These calculated values have been blurred a little, so none is exact.

If approximate HSE06 + SOC is used for an In0.5625Ga0.4375As0.5625P0.4375/gallium arsenide heterostructure on GaAs(001), the resulting valence band discontinuity ΔEv (positive if higher in In0.5625Ga0.4375As0.5625P0.4375) is about -0.25 eV.
Next is zinc(0001)/magnesium gallate (001), where approximate r2SCAN+rVV10 with HSE06 band edges puts the electron Schottky barrier at about 1.72 eV.
Within the approximate HSE06 approximation, the dopant energy in bulk AlAs relative to bulk GaAs for Cd replacing Al or Ga at the interface of AlAs grown on GaAs(001) (1.56×10¹⁴ cm⁻²) takes the value 0.08 eV.
The approximate HSE06 data give the 2D migration barrier in the (1 0 0) plane for C migration by the interstitial mechanism in ZrO2 (P21/c, monoclinic, charge -2) as 2.32 eV.
For reference, the approximate r2SCAN with HSE06 band edges electron Schottky barrier for a dicobalt silicide contact to InGaAs2(001) (remark: this method failed a lab check: a barrier's change between two contacts on one III–V crystal; this method failed a lab check: a barrier's change between two nitrides or other such compounds on Si or Ge) is -0.36 eV.
For the separation work for I41md NbAs(101) on P21/m TaSe3(10-1), the approximate r2SCAN+rVV10 value is 1.72 J/m2.
With exchange and correlation described by approximate r2SCAN (VASP, unrelaxed, k points: 6), the electron SBH shift for P for Si in plane 5 (site 1, with 4 Si as neighbours) at a contact of amorphous Ti0.50Si0.50 on Si, sample 17 is -0.80 eV.
Approximate r2SCAN+rVV10 with HSE06 band edges puts the valence band discontinuity ΔEv (positive if higher in ZrNI) for CdPSe3 on ZrNI (remark: this method failed a lab check: barrier for holes) at 0.11 eV.
Approximate r2SCAN puts the interfacial segregation energy relative to bulk InP for interstitial H at the In0.5Ga0.5As/InP(001) interface (1.43×10¹⁴ cm⁻²) at about -0.03 eV.
The entry for a defect pair of gallium at the tin position and nitrogen at the oxygen position (Ga(Sn)–N(O)) in alpha-stannous oxide (P4/nmm) records the approximate r2SCAN metastable (−1/−2) defect level above the top of the valence band as 0.55 eV.
With exchange and correlation described by approximate r2SCAN, the E(d = 4.3 Å) − E(nearest pair) for q = 0 (lowest found) for a defect pair of fluorine at the oxygen position and zinc at the indium position (F(O)–Zn(In)) in bixbyite indium(III) oxide is about 0.6 eV.
For a defect pair of phosphorus at the silicon position and a hydrogen interstitial (P(Si)–H(i)) in sinoite (disilicon dinitride oxide), we find the approximate HSE06 binding energy Eb for neutral pair from neutral constituents (positive means attraction) to be 3.4 eV.
Approximate r2SCAN+rVV10 with HSE06 band edges puts the valence band discontinuity ΔEv (positive if higher in CaF2) for Fm-3m CaF2(110) on P4/nmm SnO(001) at -4.75 eV.
This section concerns a defect pair of substitutional indium and an iron interstitial (In(Si)–Fe(i)) in silicon (Si), whose binding energy Eb for (In(Si)–Fe(i))^{0} from In(Si)^{-1} + Fe(i)^{+1} (positive means attraction) in approximate r2SCAN is 0.46 eV.
Checked the approximate HSE06 metastable (−1/−2) defect level below the bottom of the conduction band for a defect pair of a silicon-on-nitrogen antisite and a hydrogen interstitial (Si(N)–H(i)) in β-silicon nitride and got about 1.7 eV.
Going by approximate PBE0, the (0/−2) defect level above the top of the valence band for a defect pair of fluorine at the oxygen position and fluorine at the oxygen position (F(O)–F(O)) in zircon-type hafnium orthosilicate (remark: F_O–F_O(0) has rearranged away from the named sites; the host may rearrange around F_O–F_O(0); the host may rearrange around F_O–F_O(-2)) should be 6.7 eV.
For a defect pair of calcium at the aluminum position and yttrium at the aluminum position (Ca(Al)–Y(Al)) in alpha-aluminum oxide (R-3c), the binding energy Eb for (Ca(Al)–Y(Al))^{+1} from Ca(Al)^{+1} + Y(Al)^{0} (positive means attraction) at the approximate HSE06 level of theory is about 0.2 eV.
